Estimates for ideal, clean interfaces

| Crystal | Theory | Remark | Work of separation [J m⁻²] |
|---|---|---|---|
| CoPt(101)/Li2Se(111) stack | estimated r2SCAN+rVV10 | this method failed a lab check: work of separation | 0.82 |
| As2Se3(010)/KDyS2(10-14) stack | estimated r2SCAN+rVV10 | - | 0.36 |
| YbHg(110)/Ti5Si3(10-10) stack | estimated r2SCAN+rVV10 | - | 2.59 |
| Au(100)/YH2(111) stack | estimated r2SCAN+rVV10 | - | 2.24 |